Estimates for ideal, clean interfaces

| Crystal | Theory | Remark | Result |
|---|---|---|---|
| orthorhombic Cs<sub>2</sub>Se<sub>3</sub>(110) with an InSe(0001) (P6<sub>3</sub>/mmc) overlayer | ML-r2SCAN+rVV10 | - | work per unit area to separate the interface into two free surfaces 0.2 J m-2 |
| cubic YN(100) with a tetragonal Nb<sub>3</sub>B<sub>2</sub>(111) overlayer | ML-r2SCAN+rVV10 | this method failed a lab check: work of separation | work per unit area to separate the interface into two free surfaces 2 J m-2 |
| face-centered cubic Ag(110) with a C15 MgCu<sub>2</sub>(100) overlayer | ML-r2SCAN+rVV10 | - | work per unit area to separate the interface into two free surfaces 2.3 J m-2 |
| trigonal ThCu<sub>2</sub>P<sub>2</sub>(0001) with a tetragonal SnO<sub>2</sub>(100) overlayer | ML-r2SCAN+rVV10 | - | work per unit area to separate the interface into two free surfaces 0.7 J m-2 |
| rhombohedral TlBiTe<sub>2</sub>(0001) with a rhombohedral InSe(0001) overlayer | ML-r2SCAN+rVV10 | - | work per unit area to separate the interface into two free surfaces 0.2 J m-2 |
| cubic SnTe(100) with a chalcopyrite CuBS<sub>2</sub>(101) overlayer | ML-r2SCAN+rVV10 | - | work per unit area to separate the interface into two free surfaces 0.8 J m-2 |
| ferroelectric orthorhombic HfO<sub>2</sub>(100) with a fcc Pd(111) overlayer | ML-r2SCAN+rVV10 | this method failed a lab check: work of separation | work per unit area to separate the interface into two free surfaces 1.4 J m-2 |
| R-3 Y6WO12(10-11) on R-3m RbNdSe2(10-14) | ML-r2SCAN+rVV10 | - | work per unit area to separate the interface into two free surfaces 1.2 J m-2 |
| Li(110) on YPO4(100) (zircon structure) | ML-r2SCAN+rVV10 | this method failed a lab check: a work of adhesion's change between two substrates | reversible work per unit area to separate the interface into two free surfaces 1.1 J m-2 |
| hexagonal CaIn<sub>2</sub>P<sub>2</sub>(10-10) with a SnSe(010) (Cmcm) overlayer | ML-r2SCAN+rVV10 | - | work per unit area to separate the interface into two free surfaces 0.5 J m-2 |
| monoclinic ZnWO<sub>4</sub>(111) with a NaCl-type HoN(100) overlayer | ML-r2SCAN+rVV10 | - | work per unit area to separate the interface into two free surfaces 1.1 J m-2 |
| chalcopyrite MgGeAs<sub>2</sub>(110) with a L12 ThRh<sub>3</sub>(110) overlayer | ML-r2SCAN+rVV10 | this method failed a lab check: work of separation | work per unit area to separate the interface into two free surfaces 3.3 J m-2 |
| P-3m1 CaZn2As2(10-11) on F-43m CuBr(100) | ML-r2SCAN+rVV10 | - | work per unit area to separate the interface into two free surfaces 0.6 J m-2 |
| orthorhombic Pd<sub>3</sub>B(001) with a fcc Pd(111) overlayer | ML-r2SCAN+rVV10 | - | work per unit area to separate the interface into two free surfaces 3.3 J m-2 |
| rhombohedral Bi<sub>2</sub>GeTe<sub>4</sub>(0001) with a cubic LiCl(100) overlayer | ML-r2SCAN+rVV10 | - | work per unit area to separate the interface into two free surfaces 0.2 J m-2 |
| half-Heusler TmNiSb(100) with a hexagonal WN(10-12) overlayer | ML-r2SCAN+rVV10 | this method failed a lab check: work of separation | work per unit area to separate the interface into two free surfaces 3.2 J m-2 |